Machine-learning estimates, not calculations

At the estimated hybrid DFT (HSE06) level, F on Si's site next to interstitial Cu in 4H-SiC (P63mc) (remark: shallow levels aren't counted) shows a (+2/+1) CTL below the CBM of 1.96 eV.
According to ML-estimated hybrid DFT (HSE06), the Hf_Mg–Sc_Mg complex in MgO (remark: shallow levels aren't counted) has a donor ionization energy (+1/0) of 0.5 eV.
According to ML-predicted hybrid DFT (HSE06), the Fe_Ga–Ga_N complex in GaN (remark: shallow levels aren't counted) has a (+4/+3) CTL below the CBM of 3.06 eV.
According to ML-estimated hybrid DFT (HSE06), the Mn_Ga–O_P complex in GaP (remark: shallow levels aren't counted) has a donor ionization energy (+1/0) of 2.1 eV.
According to ML-predicted hybrid DFT (HSE06), the C_N–Te_N complex in beta-Si3N4 (P63/m, #176) (remark: shallow levels aren't counted) has a (0/-2) CTL below the CBM of 0.66 eV.
According to ML-hybrid DFT (HSE06), the Hf_Al–O_i complex in AlN (remark: shallow levels aren't counted) has a (+1/-1) CTL below the CBM of 3.17 eV.
At the ML-hybrid DFT (HSE06) level, the N_C–Si_C complex in C (Fd-3m, #227) (remark: shallow levels aren't counted) shows a donor ionization energy (+1/0) of 1.72 eV.
At the ML-hybrid DFT (HSE06) level, the C_O–W_Hf complex in monoclinic HfO2 (remark: shallow levels aren't counted) shows a (-1/-2) CTL below the CBM of 0.92 eV.
At the ML-hybrid DFT (HSE06) level, the S_O–F_i complex in ZnO (remark: shallow levels aren't counted) shows a (+3/+1) CTL below the CBM of 2.18 eV.
At the ML-predicted hybrid DFT (HSE06) level, interstitial C next to interstitial Cl in diamond cubic Si (Fd-3m) (remark: shallow levels aren't counted) shows a (0/-1) CTL below the CBM of 0.15 eV.
According to estimated hybrid DFT (HSE06), the F_O–In_Al complex in corundum (Al2O3) (remark: shallow levels aren't counted) has a (+1/-1) CTL below the CBM of 1.52 eV.
At the estimated hybrid DFT (HSE06) level, the Sc_Si–v_O complex in Si2N2O (Cmc21, #36) (remark: shallow levels aren't counted) shows a (-1/-2) CTL below the CBM of 0.19 eV.